Estimates for ideal, clean interfaces

When Pbcn Rh2S3(100) on Pm-3m CsBr(110) is calculated with ML-estimated r²SCAN+rVV10, the work of separation is 0.44 J/m^2.
When an orthorhombic Ru5Si3(010)/hexagonal TiB2(0001) stack is calculated with ML-estimated r²SCAN+rVV10, the work of separation is 5.79 J/m^2.
We ran ML-estimated r²SCAN+rVV10 on a rhombohedral RbSmS2(0001)/tetragonal CdAs2(100) stack and found that its work of separation is 0.66 J/m^2.
We ran ML-estimated r²SCAN+rVV10 on a rhombohedral PdCoO2(0001)/hexagonal YSi2(10-10) stack and found that its work of separation is 4.6 J/m^2.
When a β-Co(100)/orthorhombic PtSi(100) stack is calculated with ML-estimated r²SCAN+rVV10, the work of separation is 3.59 J/m^2.
When Pm-3m ScAl3(111) on Fd-3m PrPt2(111) is calculated with ML-estimated r²SCAN+rVV10, the work of separation is 3.47 J/m^2.
When a face-centered cubic Ag(100)/tetragonal CdAs2(110) stack is calculated with ML-estimated r²SCAN+rVV10 (remark: this method failed a lab check: work of separation), the work of separation is 1.16 J/m^2.
When Pd(111) on tungsten carbide-structured MoC(10−11) is calculated with ML-estimated r²SCAN+rVV10 (remark: this method has passed no lab check, and failed one on pairs that react), the work of separation is 4.09 J/m^2.
When Fm-3m Au(100) on Fd-3m Ca2Ta2O7(100) is calculated with ML-estimated r²SCAN+rVV10 (remark: this method failed a lab check: work of separation), the work of separation is 0.68 J/m^2.
When a hexagonal MoP(10-10)/tetragonal NbTe4(111) stack is calculated with ML-estimated r²SCAN+rVV10, the work of separation is 0.91 J/m^2.
We ran ML-estimated r²SCAN+rVV10 on an orthorhombic Ni2Si(101)/face-centered cubic Pt(100) stack and found that its work of separation is 4.53 J/m^2.
We ran ML-estimated r²SCAN+rVV10 on W(110) on rhombohedral MoB2-structured MoB2(10−14) (remark: this method has passed no lab check, and failed one on pairs that react) and found that its work of separation is 4.51 J/m^2.
When a face-centered cubic Pt(100)/cubic antiperovskite K3OI(100) stack is calculated with ML-estimated r²SCAN+rVV10 (remark: this method failed a lab check: work of separation), the work of separation is 1.63 J/m^2.
We ran ML-estimated r²SCAN+rVV10 on Fm-3m PrH2(110) on P6/mmm YSi2(10-11) and found that its work of separation is 1.5 J/m^2.
When a cubic TaN(100)/Nowotny–Juza LiZnN(100) stack is calculated with ML-estimated r²SCAN+rVV10 (remark: this method failed a lab check: work of separation), the work of separation is 2.05 J/m^2.
We ran ML-estimated r²SCAN+rVV10 on a tetragonal Zr9S2(001)/tetragonal WB(001) stack and found that its work of separation is 4.1 J/m^2.
We ran ML-estimated r²SCAN+rVV10 on a monoclinic Co2Al9(101)/face-centered cubic Au(110) stack and found that its work of separation is 3.05 J/m^2.
We ran ML-estimated r²SCAN+rVV10 on a cubic GaAs(110)/orthorhombic LaOS(111) stack and found that its work of separation is 0.5 J/m^2.
We ran ML-estimated r²SCAN+rVV10 on Im-3m Nb(111) on I4/mcm Ni2B(211) and found that its work of separation is 4.37 J/m^2.
When a monoclinic InNbO4(010)/Nowotny–Juza LiZnN(110) stack is calculated with ML-estimated r²SCAN+rVV10, the work of separation is 1.44 J/m^2.
We ran ML-estimated r²SCAN+rVV10 on a cubic SrHg(100)/hexagonal Hf(10-11) stack and found that its work of separation is 2.41 J/m^2.
When Fm-3m BaO(100) on F-43m GaP(111)B is calculated with ML-estimated r²SCAN+rVV10, the work of separation is 1.24 J/m^2.
We ran ML-estimated r²SCAN+rVV10 on P63/mmc Ti(0001) on P4/mmm PdHg(101) and found that its work of separation is 3.73 J/m^2.
We ran ML-estimated r²SCAN+rVV10 on a tetragonal Ba2HfS4(001)/orthorhombic CsS(101) stack and found that its work of separation is 0.38 J/m^2.
We ran ML-estimated r²SCAN+rVV10 on a tetragonal CoSn2(110)/B2 YbIn(100) stack and found that its work of separation is 2.12 J/m^2.
When a cubic ZrRh3(100)/tetragonal ZnGa2Se4(100) stack is calculated with ML-estimated r²SCAN+rVV10 (remark: this method failed a lab check: work of separation), the work of separation is 2.39 J/m^2.
When a cubic Li2S(111)/rhombohedral CuInO2(01-12) stack is calculated with ML-estimated r²SCAN+rVV10, the work of separation is 0.9 J/m^2.
We ran ML-estimated r²SCAN+rVV10 on TiN(001) on Li3PO4(110) (lithiophosphate structure) (remark: this method failed a lab check: a work of adhesion's change between two substrates) and found that its work of separation is 0.8 J/m^2.
We ran ML-estimated r²SCAN+rVV10 on a tetragonal FePt(100)/cubic PtSn2(111) stack and found that its work of separation is 2.37 J/m^2.
We ran ML-estimated r²SCAN+rVV10 on an orthorhombic OsP2(001)/orthorhombic LaInO3(110) stack and found that its work of separation is 2.02 J/m^2.
We ran ML-estimated r²SCAN+rVV10 on Pb(111) on rutile-structured SnO2(100) (remark: this method failed a lab check: a work of adhesion's change between two substrates) and found that its work of separation is 0.68 J/m^2.
We ran ML-estimated r²SCAN+rVV10 on a cubic ScPt3(100)/cubic Si(100) stack (remark: this method failed a lab check: work of separation) and found that its work of separation is 5.25 J/m^2.